crystal; space group; functional; phonon contribution to the Helmholtz free energy (T = 298 K) [meV per atom]
Pd-Hf compound Pd₂Hf₃; P3̄m1; ML-r²SCAN+rVV10; -51
SrCa3Se4; Cmmm; ML-r2SCAN meta-GGA; -31
Mg₆SnO₈ (magnesium tin oxide); Fm3̄m; ML-r2SCAN meta-GGA; 53
ordered K₂.₂₅Rb₀.₇₅CdCl₅; I4/mcm; ML-r²SCAN+rVV10; -52
Cs₂₃Ti₁₂O₃₅ (cesium titanium oxide); Cm; ML-r²SCAN+U; -8
CsNdS₂ (cesium neodymium sulfide); R3̄m; ML-r²SCAN+rVV10; -38
ordered Sn₀.₂₅Ge₀.₅Si₀.₂₅; I4̄2d; ML-r2SCAN meta-GGA; -11
Ba2Cu3O4F2; I4/mmm; ML-r2SCAN meta-GGA; 1
ZnZrF₆ (zinc zirconium fluoride); R3̄; ML-r²SCAN+U; 8
Ge24C7N; Cc; ML-r2SCAN meta-GGA; 18
Sr₂ZnSb₂ (strontium zinc antimonide); Cmc2₁; ML-r²SCAN+rVV10; -56
YbCl₂ (ytterbium chloride); Pbca; ML-r2SCAN meta-GGA; -41
KSmP4O12; C2/c; ML-r2SCAN meta-GGA; 68
BaLiInSe₃ (barium lithium indium selenide); P2₁/m; ML-r²SCAN+rVV10; -38
Ca₂CuF₈ (calcium copper fluoride); C2/m; ML-r2SCAN meta-GGA; 16
LaPd2P2; I4/mmm; ML-r2SCAN meta-GGA; -30
Mg6CuSi; Amm2; ML-r2SCAN meta-GGA; -10
Ca11Fe2O14; P-3m1; ML-r²SCAN+U; 32
NaTlGa₂Te₄ (sodium thallium gallium telluride); P4/mcc; ML-r²SCAN+rVV10; -67
PbPtOsO₆ (lead platinum osmium oxide); P1; ML-r2SCAN meta-GGA; 33
Be₂Al₃BS₈; P1; ML-r2SCAN meta-GGA; 38
K₃PdC₅ (potassium palladium carbide); Pna2₁; ML-r2SCAN meta-GGA; 24
Cs₂HfSe₃ (cesium hafnium selenide); C2/m; ML-r2SCAN meta-GGA; -69
Mo₂C (molybdenum carbide); P3̄m1; ML-r2SCAN meta-GGA; 31
Ti₃Nb₃Cu₁₁O₂₂ (titanium niobium copper oxide); P2₁/c; ML-r²SCAN+U; 30
La4Ga2AsN5; C2/c; ML-r2SCAN meta-GGA; 7
InGa2Sn3Ge2Sb4; Pmmn; ML-r2SCAN meta-GGA; -53
Tl₂In₄BiCl₂F₁₅; C2/m; ML-r2SCAN meta-GGA; -12
Ho₂HgO₄ (holmium mercury oxide); C2/m; ML-r2SCAN meta-GGA; 16
SrBe₂Si₂O₇; Pmn2₁; ML-r2SCAN meta-GGA; 81
CsBr; Pm-3m; ML-r²SCAN+rVV10; -91
Y-In-Ni-Au compound YIn₂NiAu; P6₃/mmc; ML-r²SCAN+rVV10; -51